compound & space group & method & remark & result \\
\hline
R-3m Bi4Se3(0001) on P-62m CaP(10-10) & - & ML-r2SCAN+rVV10 with HSE06 band edges & this method failed a lab check & electron barrier height 0.6 eV \\
ordered Hf0.2Zr0.8Ru (111) & P4/mmm, #123 & ML-r²SCAN & - & workfunction 3.9 eV \\
Sr2Sb3Ge & P-6m2 & ML-r²SCAN & - & formation energy from the elements -0.7 eV atom⁻¹ \\
trirutile cobalt(II) tantalate & - & ML-r2SCAN+U and HSE06 & - & ε∞ 4.8 \\